Learned estimates of DFT results for real and hypothetical materials (not first-principles results)

P-3m1 ZrTe2(0001)/I-42d CuAlSe2(101) by ML-r2SCAN+rVV10 with HSE06 band edges (remark: this method failed a lab check) -> electron barrier 1.5 eV
Fd-3m MgCu2(100)/R-3m LiRhO2(0001) by ML-r2SCAN+rVV10 with HSE06 band edges (remark: this method failed a lab check) -> electron barrier 0.9 eV
Pnma Co2Si(100)/P4_2/mnm TiO2(100) by ML-r2SCAN+rVV10 with HSE06 band edges (remark: this method failed a lab check) -> electron barrier 0.5 eV
P-3m1 NiTe2(0001)/Pnma LaFeO3(110) by ML-r2SCAN+rVV10 with HSE06 band edges (remark: this method failed a lab check) -> electron barrier 1.7 eV
C2/m Ni3Sn4(001) on Pnma Bi2S3(100) by ML-r2SCAN+rVV10 with HSE06 band edges (remark: this method failed a lab check) -> electron barrier -0.1 eV
Fd-3m NdMg2(100)/Cm AlGa3N4(010) [wurtzite (11-20)] by ML-r2SCAN+rVV10 with HSE06 band edges (remark: this method failed a lab check; 4f levels left out) -> electron barrier 1.4 eV
Pm-3m VRh3(100)/R-3m Ba2PCl(10-14) by ML-r2SCAN+rVV10 with HSE06 band edges (remark: this method failed a lab check) -> electron barrier 0.2 eV
I4/mmm NbGa3(101)/F-43m AlP(100) by ML-r2SCAN+rVV10 with HSE06 band edges (remark: this method failed a lab check) -> electron barrier 0.9 eV
P6_3/mmc Ti2AlC(0001)/P-4m2 Ga2AsP(100) [zincblende (110)] by ML-r2SCAN+rVV10 with HSE06 band edges (remark: this method failed a lab check) -> electron barrier 0.8 eV
Pnma TiSi(001)/Fm-3m Na2Se(111) by ML-r2SCAN+rVV10 with HSE06 band edges (remark: this method failed a lab check) -> electron barrier 0.6 eV
P-6m2 WC(10-10)/Pca2_1 CoAsS(010) by ML-r2SCAN+rVV10 with HSE06 band edges (remark: this method failed a lab check) -> electron barrier 0.6 eV
P6_3/mmc Ho(10-10)/I-42m Ag2ZnSnS4(001) by ML-r2SCAN+rVV10 with HSE06 band edges (remark: this method failed a lab check; 4f levels left out) -> electron barrier 0.4 eV
P6_3/mmc TiSe(10-10)/P-3m1 CaZn2P2(0001) by ML-r2SCAN+rVV10 with HSE06 band edges (remark: this method failed a lab check) -> electron barrier 1.0 eV
Fm-3m HoAs(100)/F-43m InP(100), fit 2 by ML-r2SCAN+rVV10 with HSE06 band edges (remark: this method failed a lab check; 4f levels left out) -> electron barrier 0.8 eV
Fm-3m Al(111) on R-3m NaHF2(01-12) by ML-r2SCAN+rVV10 with HSE06 band edges (remark: this method failed a lab check) -> electron barrier 2.4 eV
Fd-3m LuRh2(110)/Fd-3m Ge(100) by ML-r2SCAN+rVV10 with HSE06 band edges (remark: this method failed a lab check) -> electron barrier 0.6 eV
P-3m1 PtSe2(0001) on R-3c NdAlO3(0001), fit 4 by ML-r2SCAN+rVV10 with HSE06 band edges (remark: this method failed a lab check; 4f levels left out) -> electron barrier 2.8 eV
Fm-3m Pd(110)/F-43m BN(110) by ML-r2SCAN+rVV10 with HSE06 band edges (remark: this method failed a lab check) -> electron barrier 3.2 eV
Fm-3m TaC(100)/Fm-3m Li2Te(110) by ML-r2SCAN+rVV10 with HSE06 band edges (remark: this method failed a lab check) -> electron barrier 1.3 eV
Im-3m W(100)/I4/mmm Na4OI2(001) by ML-r2SCAN+rVV10 with HSE06 band edges (remark: this method failed a lab check) -> electron barrier 0.8 eV
P21/c MoO2(010) on Pnma YAlO3(110) by ML-r2SCAN+rVV10 with HSE06 band edges (remark: this method failed a lab check) -> electron barrier 3.9 eV
P6/mmm SrPd5(10-10)/F-43m CdSe(111)A by ML-r2SCAN+rVV10 with HSE06 band edges (remark: this method failed a lab check) -> electron barrier 0.1 eV
Pm-3n Mo3Si(100)/Pbam Bi2Al4O9(001) by ML-r2SCAN+rVV10 with HSE06 band edges (remark: this method failed a lab check) -> electron barrier 1.4 eV
Fm-3m Rh(100)/Fd-3m CoCr2O4(100) by ML-r2SCAN+rVV10 with HSE06 band edges (remark: this method failed a lab check) -> electron barrier 2.0 eV
Cmcm BaPd(010)/Fd-3m C(111) by ML-r2SCAN+rVV10 with HSE06 band edges (remark: this method failed a lab check) -> electron barrier 3.9 eV
Pm-3m AuZn(100)/P4_2/mnm SnO2(100), fit 3 by ML-r2SCAN+rVV10 with HSE06 band edges (remark: this method failed a lab check) -> electron barrier -0.4 eV
Cmcm CrB(021)/P6_3mc CdS(0001)A by ML-r2SCAN+rVV10 with HSE06 band edges (remark: this method failed a lab check) -> electron barrier 0.2 eV
P6_3/mmc Cr2AlC(0001)/F-43m BN(110) by ML-r2SCAN+rVV10 with HSE06 band edges (remark: this method failed a lab check) -> electron barrier 3.1 eV
Cmc2_1 MoP2(010)/P31c Si3N4(10-10) by ML-r2SCAN+rVV10 with HSE06 band edges (remark: this method failed a lab check) -> electron barrier 4.0 eV
Fm-3m LaH2(110) on Fm-3m NaCl(100) by ML-r2SCAN+rVV10 with HSE06 band edges (remark: this method failed a lab check) -> electron barrier 1.0 eV
Pm-3m PrCd(100)/R-3m Ba3As2O8(01-12) by ML-r2SCAN+rVV10 with HSE06 band edges (remark: this method failed a lab check; 4f levels left out) -> electron barrier 0.9 eV
Cmcm ScSi(111) on I4/mcm Ba3TiS5(001) by ML-r2SCAN+rVV10 with HSE06 band edges (remark: this method failed a lab check) -> electron barrier 0.5 eV